ML estimates (not calculations)

| compound | functional | remark | result |
|---|---|---|---|
| Ga0.5In0.5As/ZnTe0.25Se0.75 heterojunction, pseudomorphic on InP(110) | ML-HSE06 + spin-orbit coupling | this method failed a lab check | conduction band offset E_c(ZnSe0.75Te0.25) − E_c(In0.5Ga0.5As) 0.52 eV |
| AlAs/Mg0.4375Zn0.5625S heterojunction, pseudomorphic on ZnS(001) | ML-HSE06 + spin-orbit coupling | this method failed a lab check | conduction band offset E_c(Zn0.5625Mg0.4375S) − E_c(AlAs) 0.40 eV |
| GaAs/MgSe0.5625S0.4375 heterojunction, pseudomorphic on Cd0.625Mg0.375S(110) | ML-HSE06 + spin-orbit coupling | this method failed a lab check | conduction band offset E_c(MgS0.4375Se0.5625) − E_c(GaAs) 0.76 eV |
| Ge/Al0.25Ga0.75As0.875Sb0.125 heterojunction, pseudomorphic on GaAs(001) | ML-HSE06 + spin-orbit coupling | this method failed a lab check | conduction band offset E_c(Al0.25Ga0.75As0.875Sb0.125) − E_c(Ge) 0.15 eV |
| Ga0.0625In0.9375As/InP0.875As0.125 heterojunction, pseudomorphic on InP(001) | ML-HSE06 + spin-orbit coupling | this method failed a lab check | conduction band offset E_c(InAs0.125P0.875) − E_c(In0.9375Ga0.0625As) 0.41 eV |
| AlSb0.9375As0.0625/Hg0.1875Zn0.5Mg0.3125S0.1875Te0.8125 heterojunction, pseudomorphic on InAs(001) | ML-HSE06 + spin-orbit coupling | this method failed a lab check | conduction band offset E_c(Hg0.1875Zn0.5Mg0.3125S0.1875Te0.8125) − E_c(AlAs0.0625Sb0.9375) -0.49 eV |
| In0.625Al0.375As0.3125P0.6875/AlAs0.75Sb0.25 on InP(001) | ML-HSE06 + spin-orbit coupling | this method failed a lab check | conduction band offset E_c(AlAs0.75Sb0.25) − E_c(In0.625Al0.375As0.3125P0.6875) 0.08 eV |
| In0.0625Al0.5Ga0.4375As0.875P0.125/In0.375Al0.375Ga0.25As on GaAs(001) | ML-HSE06 + spin-orbit coupling | this method failed a lab check | conduction band offset E_c(In0.375Al0.375Ga0.25As) − E_c(In0.0625Al0.5Ga0.4375As0.875P0.125) -0.30 eV |
| GaSb/GaSb0.9375As0.0625 heterojunction, pseudomorphic on GaAs(001) | ML-HSE06 + spin-orbit coupling | this method failed a lab check | conduction band offset E_c(GaAs0.0625Sb0.9375) − E_c(GaSb) 0.01 eV |
| Al0.625Ga0.375As0.5Sb0.5/Ga0.1875Al0.8125Sb heterojunction, pseudomorphic on GaSb(110) | ML-HSE06 + spin-orbit coupling | this method failed a lab check | conduction band offset E_c(Al0.8125Ga0.1875Sb) − E_c(Al0.625Ga0.375As0.5Sb0.5) 0.46 eV |
| Ga0.5In0.5P/Ga0.8125In0.1875P heterojunction, pseudomorphic on GaAs(001) | ML-HSE06 + spin-orbit coupling | this method failed a lab check | conduction band offset E_c(In0.1875Ga0.8125P) − E_c(In0.5Ga0.5P) 0.03 eV |
| In0.0625Al0.9375As0.3125P0.6875/GaAs on GaP(110) | ML-HSE06 + spin-orbit coupling | this method failed a lab check | conduction band offset E_c(GaAs) − E_c(In0.0625Al0.9375As0.3125P0.6875) 0.39 eV |
| In0.75Ga0.25As0.8125Sb0.1875/GaSb0.8125As0.1875 heterojunction, pseudomorphic on GaSb(110) | ML-HSE06 + spin-orbit coupling | this method failed a lab check | conduction band offset E_c(GaAs0.1875Sb0.8125) − E_c(In0.75Ga0.25As0.8125Sb0.1875) 0.57 eV |
| Ga0.0625In0.9375As/Ga0.125Al0.875Sb heterojunction, pseudomorphic on GaSb(001) | ML-HSE06 + spin-orbit coupling | this method failed a lab check | conduction band offset E_c(Al0.875Ga0.125Sb) − E_c(In0.9375Ga0.0625As) 1.40 eV |
| Si/GaAs heterojunction, pseudomorphic on Ge(110) | ML-HSE06 + spin-orbit coupling | this method failed a lab check | conduction band offset E_c(GaAs) − E_c(Si) 0.39 eV |
| In0.3125Ga0.6875As0.75Sb0.25/GaAs heterojunction, pseudomorphic on InP(001) | ML-HSE06 + spin-orbit coupling | this method failed a lab check | conduction band offset E_c(GaAs) − E_c(In0.3125Ga0.6875As0.75Sb0.25) 0.09 eV |
| Ga0.0625In0.9375As/In0.6875Al0.3125As0.125P0.875 heterojunction, pseudomorphic on InP(001) | ML-HSE06 + spin-orbit coupling | this method failed a lab check | conduction band offset E_c(In0.6875Al0.3125As0.125P0.875) − E_c(In0.9375Ga0.0625As) 0.83 eV |
| Al0.6875Ga0.3125As0.125P0.875/GaAs0.125P0.625Sb0.25 on GaAs(001) | ML-HSE06 + spin-orbit coupling | this method failed a lab check | conduction band offset E_c(GaAs0.125P0.625Sb0.25) − E_c(Al0.6875Ga0.3125As0.125P0.875) 0.46 eV |
| InP0.9375As0.0625/Ga0.375Al0.625Sb heterojunction, pseudomorphic on InAs(110) | ML-HSE06 + spin-orbit coupling | this method failed a lab check | conduction band offset E_c(Al0.625Ga0.375Sb) − E_c(InAs0.0625P0.9375) 1.04 eV |
| Ge0.3125Si0.6875/MgTe0.0625S0.9375 heterojunction, pseudomorphic on Si0.25Ge0.75(001) | ML-HSE06 + spin-orbit coupling | this method failed a lab check | conduction band offset E_c(MgS0.9375Te0.0625) − E_c(Si0.6875Ge0.3125) 0.68 eV |
| GaAs0.75Sb0.25/GaAs0.5625Sb0.4375 on ZnSe(001) | ML-HSE06 + spin-orbit coupling | this method failed a lab check | conduction band offset E_c(GaAs0.5625Sb0.4375) − E_c(GaAs0.75Sb0.25) 0.14 eV |
| Ga0.5625In0.4375As/AlSb heterojunction, pseudomorphic on InP(001) | ML-HSE06 + spin-orbit coupling | this method failed a lab check | conduction band offset E_c(AlSb) − E_c(In0.4375Ga0.5625As) 0.84 eV |
| Si0.5Ge0.5/AlAs0.5P0.4375Sb0.0625 on Si0.5Ge0.5(001) | ML-HSE06 + spin-orbit coupling | this method failed a lab check | conduction band offset E_c(AlAs0.5P0.4375Sb0.0625) − E_c(Si0.5Ge0.5) -0.11 eV |
| Sn0.125Ge0.875/ZnSe0.625S0.375 heterojunction, pseudomorphic on Si0.25Ge0.75(001) | ML-HSE06 + spin-orbit coupling | this method failed a lab check | conduction band offset E_c(ZnS0.375Se0.625) − E_c(Ge0.875Sn0.125) 0.18 eV |